CuV2O4 (room temperature) — ML-estimated electrical resistivity: 440 μΩ cm